Rough figures, taken from calculations and perturbed at random

| crystal | symmetry | system | functional | remark | result |
|---|---|---|---|---|---|
| CuAu-I ordered In0.5Ga0.5As | - | Si_{Ga}–V_{Ga} pair, ordered alloy | approximate HSE06 | Si_Ga–v_Ga(-2) can rearrange into a lower defect; Si_Ga–v_Ga can rearrange into a lower defect | transition level above valence band (-1/-2) 0.69 eV |
| zinc-blende Si0.5Ge0.5 | - | B_{Si}–F_{i} pair, ordered alloy | approximate HSE06 | B_Si–F_i(0) can rearrange into a lower defect; B_Si–F_i can rearrange into a lower defect | transition level above valence band (0/-2) 1.01 eV |
| c-silicon | - | Sb_{Si}–Zn_{Si} pair | approximate HSE06 | at or just beyond a band edge in HSE06 | transition level above valence band (+1/0) -0.4 eV |
| ordered Hf0.5Zr0.5O2 | Pc, #7 | Al_{Zr}–Mg_{Hf} pair, ordered alloy | approximate HSE06 | the host may rearrange around Al_Zr–Mg_Hf(-1); Al_Zr–Mg_Hf can rearrange into a lower defect | transition level above valence band (-1/-3) 1.26 eV |
| Cu2O | Pn-3m | Zn on Cu's site next to Zn on Cu's site | approximate HSE06 | - | transition level above valence band (+1/0) 1.07 eV |
| alpha-quartz silica | P3_221, #154 | F_{O}–V_{Si} pair | approximate HSE06 | - | transition level above valence band (-1/-2) 4.53 eV |
| w-aluminum nitride | - | O_{N}–Zr_{Al} pair | approximate HSE06 | - | transition level above valence band (-1/-2) 5.42 eV |
| cubic gallium arsenide | - | B_{Ga}–H_{i} pair | approximate HSE06 | - | transition level above valence band (0/-1) 0.41 eV |
| sinoite (disilicon dinitride oxide) | - | O_{N} | approximate HSE06 | some electrons of O_N(-3) may be the host's own | transition level above valence band (-1/-3) 5.93 eV |
| 4H-silicon carbide | - | complex of a substitutional vanadium impurity at the silicon site and a silicon monovacancy | approximate HSE06 | vanadium_Si–v_Si(0) can rearrange into a lower defect; vanadium_Si–v_Si can rearrange into a lower defect | transition level above valence band (0/-1) 1.48 eV |
| C | Fd-3m | S on C's site next to S on C's site | approximate HSE06 | S_C–S_C(+3) may not be converged | transition level above valence band (+3/+2) 0.36 eV |
| α-alumina | - | V_{Al} | approximate HSE06 | v_Al(+2) can rearrange into a lower defect; the host may rearrange around v_Al(+2); the host may rearrange around v_Al(+1); v_Al can rearrange into a lower defect | transition level above valence band (+2/+1) 1.04 eV |
| monoclinic HfO2 | P21/c | C on O's site next to Ti on Hf's site | approximate HSE06 | C_O–Ti_Hf(+6) may not be converged | transition level above valence band (+6/+4) 2.29 eV |
| 2H-WSe2 | P63/mmc | Cl on Se's site next to a vacancy of W | approximate HSE06 | - | transition level above valence band (0/-1) 0.61 eV |